Surrogate-model predictions for known or invented materials.

Calculations on Mn2Al3Si2 in #8 with ML-DFT-r2SCAN yield a solar absorptance of an opaque sample of 50 %.
With ML-DFT-r2SCAN, we obtain for Eu2MgSi2 in #127 a solar absorptance of an opaque sample of 56 %.
Calculations on ScMoCu4Ga2 in I41/amd with ML-DFT-r2SCAN yield a solar absorptance of an opaque sample of 47 %.
Calculations on Y5SnSe4 in I4/mmm with ML-DFT-r2SCAN yield a solar absorptance of an opaque sample of 52 %.
Calculations on Ca4Mg6GaSn in #14 with ML-DFT-r2SCAN yield a solar absorptance of an opaque sample of 31 %.
Calculations on Sc11Ta5Rh11W5 in #221 with ML-DFT-r2SCAN yield a solar absorptance of an opaque sample of 40 %.
With ML-DFT-r2SCAN, we obtain for Sc3CS2 in Immm a solar absorptance of an opaque sample of 61 %.
Calculations on ScMoC3 in Cmcm with ML-DFT-r2SCAN yield a solar absorptance of an opaque sample of 51 %.
With ML-DFT-r2SCAN, we obtain for Ta2In2Ga2Ag2Pd15 in P4/mmm a solar absorptance of an opaque sample of 39 %.
With ML-DFT-r2SCAN, we obtain for Mg3TiZn5Ga in #139 a solar absorptance of an opaque sample of 32 %.
With ML-DFT-r2SCAN, we obtain for Y2Ir8Sb in #38 a solar absorptance of an opaque sample of 35 %.
With ML-DFT-r2SCAN, we obtain for Pd2Au5 in #72 a solar absorptance of an opaque sample of 33 %.
With ML-DFT-r2SCAN, we obtain for SrAgPt4 in #216 a solar absorptance of an opaque sample of 36 %.
With ML-DFT-r2SCAN, we obtain for BiP in #87 a solar absorptance of an opaque sample of 50 %.
With ML-DFT-r2SCAN, we obtain for Sr2Pt4Ag3Ca in #156 a solar absorptance of an opaque sample of 46 %.
With ML-DFT-r2SCAN, we obtain for Ca4CoLa3 in #123 a solar absorptance of an opaque sample of 38 %.
Calculations on ZnHf5S8 in #12 with ML-DFT-r2SCAN yield a solar absorptance of an opaque sample of 57 %.
Calculations on ScMn2In2FeNi2Sn2 in #115 with ML-DFT-r2SCAN yield a solar absorptance of an opaque sample of 46 %.
Calculations on Ir4PdB4 in #2 with ML-DFT-r2SCAN yield a solar absorptance of an opaque sample of 47 %.
Calculations on La8Mn3Ge5 in #166 with ML-DFT-r2SCAN yield a solar absorptance of an opaque sample of 50 %.
With ML-DFT-r2SCAN, we obtain for Sr8Cu2Pd3Ru2Rh2 in P3m1 a solar absorptance of an opaque sample of 49 %.
Calculations on Cs3TlAg3Pt6Se8S4 in #129 with ML-r2SCAN+rVV10 yield a solar absorptance of an opaque sample of 69 %.
Calculations on SScHg in #62 with ML-DFT-r2SCAN yield a solar absorptance of an opaque sample of 52 %.
With ML-DFT-r2SCAN, we obtain for In4Co9Ni2Ge6 in #2 a solar absorptance of an opaque sample of 45 %.